1. AuIr5Ta4 in P2/m, (001) surface: ML-r²SCAN r²SCAN adsorption energy of H -0.24 eV
2. O2RaZn in P3121, (01-12) surface: an ML model of the study of adsorption in HSE06 (starting from r2SCAN's structures) F adsorption energy (HSE06) -0.34 eV
3. AlGe4SiTe8Zr2 in P-4m2, (112) surface: an ML model of the study of adsorption in HSE06+D4 (starting from r2SCAN's structures) adsorption energy of hydrogen from HSE06 with the D4 dispersion correction -0.52 eV
4. Cu2PdSb2 in Pmn21, (010) surface: an ML model of the study of adsorption in HSE06 (starting from r2SCAN's structures) S adsorption energy (HSE06) -0.03 eV